A fitted model's guesses for possibly hypothetical materials:

[ML-hybrid DFT (HSE06)] Bi1 O1 P1 Sr4 (space group I4mm): electronic permittivity = 6.99
[ML-hybrid DFT (HSE06)] Hf(SO4)2·4H2O (space group Fddd): electronic permittivity = 2.58
[ML-DFT (r2SCAN)] B1 Be3 In1 Te7 Zn1 (space group P21/c): electronic permittivity = 7.94
[ML-DFT (r2SCAN)] Au2 Bi1 Cd2 O8 Sc1 Zn2 (space group P-3m1): electronic permittivity by r2SCAN = 6.23
[ML-hybrid DFT (HSE06)] Rb6 S7 Sn2 (space group P212121): electronic permittivity = 3.43
[ML-hybrid DFT (HSE06)] KBa3RhO6 (space group R-3c): electronic permittivity = 4.82
[ML-hybrid DFT (HSE06)] Li6Mn2O7 (space group C2/c): electronic permittivity = 4.14
[ML-hybrid DFT (HSE06)] Na2 O1 (space group Pn-3m): electronic permittivity = 2.66
[ML-hybrid DFT (HSE06)] Ag3 F12 Hg2 Na1 (space group P-1): electronic permittivity = 3.26
[ML-DFT (r2SCAN)] Ag1 O3 V1 (space group Pm-3m): electronic permittivity = 10.2
[ML-hybrid DFT (HSE06)] F1 Hg2 N1 O3 (space group Ibam): electronic permittivity = 3.49
[ML-DFT (r2SCAN)] Mg2Tl8As4P2O21 (space group C2/c): electronic permittivity = 3.98
[ML-hybrid DFT (HSE06)] Co1 Nb2 O6 (space group P-1): electronic permittivity = 4.81
[ML-r²SCAN+U and HSE06] Ra3CeTl2CuO10 (space group C2/m): electronic permittivity = 5.75
[ML-r²SCAN+U] Mo1 O6 S1 (space group P-1): electronic permittivity = 4.29
[ML-DFT (r2SCAN)] K3 Li1 Mo2 O8 (space group P63mc): electronic permittivity = 2.69
[ML-DFT (r2SCAN)] Ga3 Ge3 Li1 N12 Na2 Si3 (space group Pc): electronic permittivity by r2SCAN = 4.48
[ML-r²SCAN and r²SCAN+rVV10] Ba2 Ce1 S4 (space group I4/mmm): electronic permittivity = 6.24
[ML-hybrid DFT (HSE06)] Ca1 O6 Rh1 Te1 (space group P2/m): electronic permittivity = 4.55
[ML-DFT (r2SCAN)] C14H18ClNO2 (space group P-1): electronic permittivity = 2.77
[ML-DFT (r2SCAN)] Rb6Hf3MgGeF24 (space group Pm-3m): electronic permittivity = 2.04
[ML-DFT (r2SCAN)] O12 Pr3 Sb5 (space group I-43m): electronic permittivity = 4.59
[ML-hybrid DFT (HSE06)] Cd3 In2 Se6 (space group R3): electronic permittivity = 6.14
[ML-DFT (r2SCAN)] Ba1 O6 Sb2 (space group P63/mcm): electronic permittivity = 3.21